# Approximate values from a learned model for known or invented materials

Calculations on BaAgSn2Te3Os (P4/m) with ML-r2SCAN, from the Fermi surface yield a direction-averaged plasma frequency of 1.81 eV. With ML-DFT (r2SCAN), we obtain for Ca2AuSb (Amm2) a plasma frequency ωp of 1.61 eV. Calculations on La3FN4 (Cmmm, No. 65) with ML-r2SCAN, from the Fermi surface yield a direction-averaged plasma frequency of 2.36 eV. Calculations on Pd4Ag3Sb (I4/mmm, No. 139) with ML-DFT (r2SCAN) yield a plasma frequency ωp of 5.36 eV. With ML-DFT (r2SCAN), we obtain for Cu2Ir2Sb (P4/mbm, No. 127) a plasma frequency ωp of 4.37 eV. With ML-DFT (r2SCAN), we obtain for Zr5Mn4Ga (Pmmm) a plasma frequency ωp of 2.65 eV. With ML-r2SCAN+U, we obtain for Bi2NiCaO6 (P3m1, No. 156) a plasma frequency ωp of 0.93 eV. Calculations on LaZnMn (Cmcm, No. 63) with ML-DFT (r2SCAN) yield a plasma frequency ωp of 2.49 eV. With ML-DFT (r2SCAN), we obtain for VCo2Pt3 (Cmmm, No. 65) a plasma frequency ωp of 4.05 eV. Calculations on ScFe3C (Pm-3m, No. 221) with ML-DFT (r2SCAN) yield a plasma frequency ωp of 2.75 eV. With ML-DFT (r2SCAN), we obtain for SbIr3Os3RhAu3 (I-4m2, No. 119) a plasma frequency ωp of 4.28 eV. Calculations on Sc8MgSn2 (Immm) with ML-DFT (r2SCAN) yield a plasma frequency ωp of 1.89 eV. With ML-DFT (r2SCAN), we obtain for Y7GeS5 (Cmcm) a plasma frequency ωp of 2.42 eV. With ML-DFT (r2SCAN), we obtain for TbY3Al8 (R3m, No. 160) a plasma frequency ωp of 3.56 eV. With ML-DFT (r2SCAN), we obtain for Li33Ge4Mo2As16 (Amm2, No. 38) a plasma frequency ωp of 1.04 eV. With ML-DFT (r2SCAN), we obtain for La3SiCu (C2/m, No. 12) a plasma frequency ωp of 1.94 eV. With ML-DFT (r2SCAN), we obtain for Fe2Pd3Ge (P4mm, No. 99) a plasma frequency ωp of 4.87 eV. Calculations on Zr2Co2Ag (P4_2, No. 77) with ML-DFT (r2SCAN) yield a plasma frequency ωp of 2.37 eV. Calculations on Y2HfN3 (P-3m1, No. 164) with ML-DFT (r2SCAN) yield a plasma frequency ωp of 5.09 eV. Calculations on NiRhPd6 (P4/mmm, No. 123) with ML-DFT (r2SCAN) yield a plasma frequency ωp of 5.50 eV. With ML-DFT (r2SCAN), we obtain for Pd2PtZn (P4/mmm, No. 123) a plasma frequency ωp of 6.42 eV. Calculations on BaY2ScNi4 (F-43m) with ML-DFT (r2SCAN) yield a plasma frequency ωp of 3.90 eV. Calculations on Tl3In2P5 (F-43m, No. 216) with ML-DFT (r2SCAN) yield a plasma frequency ωp of 1.07 eV. With ML-DFT (r2SCAN), we obtain for Ca2Pd4Si3 (Cmce, No. 64) a plasma frequency ωp of 3.80 eV. With ML-DFT (r2SCAN), we obtain for LaAl16V (Pmmn, No. 59) a plasma frequency ωp of 3.79 eV. With ML-DFT (r2SCAN), we obtain for Nb2TaZn6 (C222, No. 21) a plasma frequency ωp of 3.35 eV. With ML-r2SCAN+rVV10, we obtain for Hf12ThBiO4 (Amm2) a plasma frequency ωp of 2.39 eV. Calculations on Y5NiPb3 (P6_3/mcm, No. 193) with ML-DFT (r2SCAN) yield a plasma frequency ωp of 2.05 eV. With ML-DFT (r2SCAN), we obtain for ordered Ta0.5Nb0.5Os3Ir (C2, No. 5) a plasma frequency ωp of 4.34 eV. With ML-r2SCAN+U, we obtain for CuAm3O6 (Cmmm, No. 65) a plasma frequency ωp of 1.23 eV. Calculations on Sc14NiSb4 (I-4, No. 82) with ML-DFT (r2SCAN) yield a plasma frequency ωp of 1.10 eV. Calculations on RhZn2In (I-4m2) with ML-DFT (r2SCAN) yield a plasma frequency ωp of 5.68 eV.